{"formula": "NbMoSn2", "sg": "Pmma", "xc": "ML-r²SCAN", "average linear thermal expansivity at T = 300 K [×10⁻⁶ K⁻¹]": 9.8}